Machine-learning estimates, not calculations

With ML-estimated DFT-HSE06, we obtain for the Co–C complex (Co$_\text{i}$–C$_\text{O}$) in ferroelectric orthorhombic HfO$_{2}$ an E$_{bind}$ for C$_\text{O}$′′ + Co$_\text{i}^{•}$ ⇌ (C$_\text{O}$-Co$_\text{i}$)′ (isolated defects minus complex) of 1.29 eV. Calculations on the Mg–Ag complex (Mg$_\text{Ti}$–Ag$_\text{Ti}$) in tetragonal TiSrO$_{3}$ with estimated DFT-HSE06 yield an E$_{bind}$ for Fermi level at the host's own trapped hole's level (isolated defects minus complex) of 0.55 eV. With ML-predicted DFT-HSE06, we obtain for O on C's site next to interstitial K in C (Fd-3m) an E$_{bind}$ for O$_\text{C}^{•}$ + K$_\text{i}^{•}$ ⇌ (O$_\text{C}$-K$_\text{i}$)$^{••}$ (isolated defects minus complex) of 0.15 eV. Calculations on I on As's site next to Ti on Al's site in zinc-blende AlAs (F-43m) with estimated DFT-HSE06 yield an E$_{bind}$ for E$_{F}$ = E$_{v}$ + E$_{g}$/2 (isolated defects minus complex) of 0.42 eV. Calculations on the Sc–Nb complex (Sc$_\text{Al}$–Nb$_\text{Al}$) in AlN with ML-estimated DFT-HSE06 yield an E$_{bind}$ for neutral pair from neutral constituents (isolated defects minus complex) of 0.31 eV. Calculations on Fe on Si's site next to a vacancy of O in alpha-quartz SiO2 (P3221) with ML-DFT-HSE06 yield an E$_{bind}$ for Fe$_\text{Si}^{×}$ + V$_\text{O}^{••}$ ⇌ (Fe$_\text{Si}$-V$_\text{O}$)$^{••}$ (isolated defects minus complex) of 1.48 eV. Calculations on the Ga–F complex (Ga$_\text{Si}$–F$_\text{O}$) in zircon-type ZrSiO$_{4}$ with estimated DFT-HSE06 yield an E$_{bind}$ for neutral pair from neutral constituents (isolated defects minus complex) of 6.03 eV. With ML-predicted DFT-HSE06, we obtain for the Re–Fe complex (Re$_\text{Ga}$–Fe$_\text{Ga}$) in GaAs an E$_{bind}$ for Fe$_\text{Ga}$′ + Re$_\text{Ga}^{×}$ ⇌ (Fe$_\text{Ga}$-Re$_\text{Ga}$)′ (isolated defects minus complex) of 0.13 eV. Calculations on the Zn–Bi complex (Zn$_\text{Ge}$–Bi$_\text{Si}$) in zincblende SiGe (F-43m) (alloy with ordered site occupancy) with ML-DFT-HSE06 yield an E$_{bind}$ for neutral pair from neutral constituents (isolated defects minus complex) of 2.1 eV. With estimated DFT-HSE06, we obtain for the vacancy–In complex (V$_\text{O}$–In$_\text{Ge}$) in quartz-type GeO$_{2}$ an E$_{bind}$ for In$_\text{Ge}^{×}$ + V$_\text{O}^{••}$ ⇌ (In$_\text{Ge}$-V$_\text{O}$)$^{••}$ (isolated defects minus complex) of 1.23 eV. With surrogate DFT-HSE06, we obtain for the vacancy–I complex (V$_\text{Ga}$–I$_\text{N}$) in GaN an E$_{bind}$ for I$_\text{N}^{••}$ + V$_\text{Ga}$′′ ⇌ (I$_\text{N}$-V$_\text{Ga}$)$^{×}$ (isolated defects minus complex) of 4.73 eV. Calculations on the vacancy–K complex (V$_\text{N}$–K$_\text{Si}$) in beta-Si$_{3}$N$_{4}$ with surrogate DFT-HSE06 yield an E$_{bind}$ for K$_\text{Si}^{•}$ + V$_\text{N}^{•}$ ⇌ (K$_\text{Si}$-V$_\text{N}$)$^{••}$ (isolated defects minus complex) of 4.52 eV. Calculations on Mo on Sc's site next to a vacancy of Sc in cubic Sc2O3 (Ia-3) with estimated DFT-HSE06 yield an E$_{bind}$ for Mo$_\text{Sc}^{•}$ + V$_\text{Sc}$′′′ ⇌ (Mo$_\text{Sc}$-V$_\text{Sc}$)′′ (isolated defects minus complex) of 1.03 eV. Calculations on the O–Li complex (O$_\text{S}$–Li$_\text{Mo}$) in molybdenite (MoS$_{2}$) (P6$_{3}$/mmc) with estimated DFT-HSE06 yield an E$_{bind}$ for Li$_\text{Mo}^{×}$ + O$_\text{S}^{×}$ ⇌ (Li$_\text{Mo}$-O$_\text{S}$)$^{×}$ (isolated defects minus complex) of 0.76 eV. With ML-estimated DFT-HSE06, we obtain for the Zr–Hf complex (Zr$_\text{Ga}$–Hf$_\text{Ga}$) in GaSb an E$_{bind}$ for neutral pair from neutral constituents (isolated defects minus complex) of -0.04 eV. Calculations on the Zn–Te complex (Zn$_\text{Al}$–Te$_\text{O}$) in alpha-Al$_{2}$O$_{3}$ (R-3c) with ML-DFT-HSE06 yield an E$_{bind}$ for Te$_\text{O}^{•}$ + Zn$_\text{Al}$′ ⇌ (Te$_\text{O}$-Zn$_\text{Al}$)$^{×}$ (isolated defects minus complex) of 1.16 eV. Calculations on the Sr–Mg complex (Sr$_\text{In}$–Mg$_\text{In}$) in bixbyite In$_{2}$O$_{3}$ with ML-DFT-HSE06 yield an E$_{bind}$ for n-type limit, E$_{F}$ = E$_{c}$ (isolated defects minus complex) of -0.34 eV. With surrogate DFT-HSE06, we obtain for the Y–Sc complex (Y$_\text{In}$–Sc$_\text{In}$) in ZnGaInO$_{4}$ (P2/m) (alloy with ordered site occupancy) an E$_{bind}$ for n-type limit, E$_{F}$ = E$_{c}$ (isolated defects minus complex) of 0.1 eV. Calculations on Ca on La's site next to Ga on La's site in rhombohedral LaAlO3 (R-3c) with estimated DFT-HSE06 yield an E$_{bind}$ for neutral pair from neutral constituents (isolated defects minus complex) of 0.27 eV. Calculations on the Cr–Ti complex (Cr$_\text{i}$–Ti$_\text{W}$) in 2H-WSe$_{2}$ with ML-DFT-HSE06 yield an E$_{bind}$ for p-type limit, E$_{F}$ = E$_{v}$ (isolated defects minus complex) of 1.14 eV. With ML-DFT-HSE06, we obtain for the Mo–Ca complex (Mo$_\text{Zr}$–Ca$_\text{Zr}$) in monoclinic ZrO$_{2}$ an E$_{bind}$ for Ca$_\text{Zr}$′′ + Mo$_\text{Zr}^{×}$ ⇌ (Ca$_\text{Zr}$-Mo$_\text{Zr}$)′′ (isolated defects minus complex) of 0.14 eV. Calculations on the O–Ca complex (O$_\text{Si}$–Ca$_\text{Si}$) in sinoite (Si$_{2}$N$_{2}$O) with ML-DFT-HSE06 yield an E$_{bind}$ for neutral pair from neutral constituents (isolated defects minus complex) of 2.97 eV. Calculations on the Ca–Al complex (Ca$_\text{Sn}$–Al$_\text{Sn}$) in tetragonal rutile SnO$_{2}$ with ML-DFT-HSE06 yield an E$_{bind}$ for neutral pair from neutral constituents (isolated defects minus complex) of 1.18 eV. Calculations on Zn on Si's site next to interstitial Cl in diamond cubic Si (Fd-3m) with ML-predicted DFT-HSE06 yield an E$_{bind}$ for Zn$_\text{Si}$′′ + Cl$_\text{i}^{•}$ ⇌ (Zn$_\text{Si}$-Cl$_\text{i}$)′ (isolated defects minus complex) of 1.51 eV. Calculations on the O–Sc complex (O$_\text{i}$–Sc$_\text{Si}$) in 4H-SiC with ML-DFT-HSE06 yield an E$_{bind}$ for Sc$_\text{Si}^{×}$ + O$_\text{i}^{•}$ ⇌ (Sc$_\text{Si}$-O$_\text{i}$)$^{•}$ (isolated defects minus complex) of 1.5 eV. With estimated DFT-HSE06, we obtain for Ge on Zn's site next to interstitial Zn in wurtzite ZnO (P63mc) an E$_{bind}$ for neutral pair from neutral constituents (isolated defects minus complex) of 1.02 eV. With ML-estimated DFT-HSE06, we obtain for the Y–Cl complex (Y$_\text{La}$–Cl$_\text{O}$) in hexagonal La$_{2}$O$_{3}$ (P-3m1) an E$_{bind}$ for neutral pair from neutral constituents (isolated defects minus complex) of 0.4 eV. Calculations on the P–Mn complex (P$_\text{B}$–Mn$_\text{B}$) in h-BN (P6$_{3}$/mmc) with ML-DFT-HSE06 yield an E$_{bind}$ for n-type limit, E$_{F}$ = E$_{c}$ (isolated defects minus complex) of 0.61 eV. With ML-predicted DFT-HSE06, we obtain for the Mo–Mg complex (Mo$_\text{Ga}$–Mg$_\text{Ga}$) in monoclinic Ga$_{2}$O$_{3}$ an E$_{bind}$ for Mg$_\text{Ga}$′ + Mo$_\text{Ga}^{×}$ ⇌ (Mg$_\text{Ga}$-Mo$_\text{Ga}$)′ (isolated defects minus complex) of 0.02 eV. Calculations on F on O's site next to Zr on Ti's site in anatase TiO2 (I41/amd) with surrogate DFT-HSE06 yield an E$_{bind}$ for neutral pair from neutral constituents (isolated defects minus complex) of -0.09 eV. With estimated DFT-HSE06, we obtain for Ge on Si's site next to a vacancy of Hf in HfSiO4 (I41/amd) an E$_{bind}$ for Ge$_\text{Si}^{×}$ + V$_\text{Hf}$′′ ⇌ (Ge$_\text{Si}$-V$_\text{Hf}$)′′ (isolated defects minus complex) of 0.28 eV. Calculations on Mg on In's site next to Zr on Ga's site in CuAu-I ordered InGaAs2 (P-4m2) (an ordered alloy) with estimated DFT-HSE06 yield an E$_{bind}$ for Mg$_\text{In}$′ + Zr$_\text{Ga}^{•}$ ⇌ (Mg$_\text{In}$-Zr$_\text{Ga}$)$^{×}$ (isolated defects minus complex) of 0.27 eV.